LaRhPdAs2 (P4/nmm) / ML-r2SCAN meta-GGA / interband imaginary permittivity ε″ at 2 eV 10.8
rhombohedral Cr2NiMo (R3m) / ML-r2SCAN meta-GGA / interband imaginary permittivity ε″ at 2 eV 35.1
CaMn2Ga8Cu2 (I4/mmm) / ML-r2SCAN meta-GGA / interband imaginary permittivity ε″ at 2 eV 28.1
ScPd4Mn3 (I4/mmm) / ML-r2SCAN meta-GGA / interband imaginary permittivity ε″ at 2 eV 23.8
tetragonal SnNi4Ga3La4CN3 (P4/nmm) / ML-r2SCAN meta-GGA / interband imaginary permittivity ε″ at 2 eV 11.9
orthorhombic Ca4Zn8In19Si3Au12 (Cccm) / ML-r2SCAN meta-GGA / interband imaginary permittivity ε″ at 2 eV 21.8
Ba2Pd4Ga5 (Fmmm) / ML-r2SCAN meta-GGA / interband imaginary permittivity ε″ at 2 eV 12.9
monoclinic Ag5TeO6 (C2/m) / ML-r2SCAN meta-GGA / interband imaginary permittivity ε″ at 2 eV 2.23
VTlZn (I4mm) / ML-r2SCAN meta-GGA / interband imaginary permittivity ε″ at 2 eV 28.2
hexagonal SiNi3As2Ru6 (P63/mmc) / ML-r2SCAN meta-GGA / interband imaginary permittivity ε″ at 2 eV 27.3
tetragonal Mo3Co2CrZr2 (P42/mmc) / ML-r2SCAN meta-GGA / interband imaginary permittivity ε″ at 2 eV 32.1
monoclinic WIr4Ni8Ga5 (P21/m) / ML-r2SCAN meta-GGA / interband imaginary permittivity ε″ at 2 eV 26.7
hexagonal Ir2Nb6Sr18N7O17 (P-62m) / ML-r²SCAN+rVV10 / interband imaginary permittivity ε″ at 2 eV 1.81
Lu3HfZn4In4Ni2 (Cmmm) / ML-r2SCAN meta-GGA / interband imaginary permittivity ε″ at 2 eV 20.9
PuRuB4 (Pbam) / ML-r2SCAN meta-GGA / interband imaginary permittivity ε″ at 2 eV 19.3
tetragonal GaInY2 (P4/mmm) / ML-r2SCAN meta-GGA / interband imaginary permittivity ε″ at 2 eV 25.0
hexagonal Ga6Pt4Sr (P-6m2) / ML-r2SCAN meta-GGA / interband imaginary permittivity ε″ at 2 eV 15.7
tetragonal AuNi4Ti5 (P4/mmm) / ML-r2SCAN meta-GGA / interband imaginary permittivity ε″ at 2 eV 11.0
monoclinic Sn6Al9Mg45Y5 (C2/m) / ML-r2SCAN meta-GGA / interband imaginary permittivity ε″ at 2 eV 27.0
tetragonal Sn4Al2Ru (P4/mmm) / ML-r2SCAN meta-GGA / interband imaginary permittivity ε″ at 2 eV 27.8
IrBi2 (P21/c) / ML-r2SCAN meta-GGA / interband imaginary permittivity ε″ at 2 eV 24.6
BiRh2Se2 (P21/m) / ML-r2SCAN meta-GGA / interband imaginary permittivity ε″ at 2 eV 18.9
tetragonal TaP (I41md) / ML-r2SCAN meta-GGA / interband imaginary permittivity ε″ at 2 eV 19.2
trigonal Pt2Rh7 (P-31m) / ML-r2SCAN meta-GGA / interband imaginary permittivity ε″ at 2 eV 28.3
tetragonal Au4Ta2La9Sr15 (P4/mmm) / ML-r2SCAN meta-GGA / interband imaginary permittivity ε″ at 2 eV 11.5
cubic PdMoTaHf (F-43m) / ML-r2SCAN meta-GGA / interband imaginary permittivity ε″ at 2 eV 27.0
tetragonal NiYBaO4 (I4mm) / ML-r²SCAN+U / interband imaginary permittivity ε″ at 2 eV 1.93
monoclinic InRh8Mg2 (C2/m) / ML-r2SCAN meta-GGA / interband imaginary permittivity ε″ at 2 eV 30.4
tetragonal InMn2C (I4/mmm) / ML-r2SCAN meta-GGA / interband imaginary permittivity ε″ at 2 eV 22.4
LaRhVF (P4/nmm) / ML-r2SCAN meta-GGA / interband imaginary permittivity ε″ at 2 eV 17.1
rhombohedral Rh9ScCa2 (R-3m) / ML-r2SCAN meta-GGA / interband imaginary permittivity ε″ at 2 eV 26.1
tetragonal RhNi6Nb (P4/mmm) / ML-r2SCAN meta-GGA / interband imaginary permittivity ε″ at 2 eV 35.3